Estimated by a model fitted to DFT

Crystal  Theory  Remark  Work of separation [J/m^2]
HfZrO4(101) (P-1) [baddeleyite (-101)] deposited on K2PtCl4(201) (P4/mmm)  ML-predicted r²SCAN+rVV10  -  0.52
I41md NbAs(001) on I4/m Nb5Te4(110)  ML-predicted r²SCAN+rVV10  -  2.43
P-3m1 MgAl2C2(0001) on R-3m RbTmO2(0001)  ML-predicted r²SCAN+rVV10  -  0.23
Pm-3m CuAu3(110) on P63/mmc BaNiO3(10-10)  ML-predicted r²SCAN+rVV10  this method failed a lab check: work of separation  1.04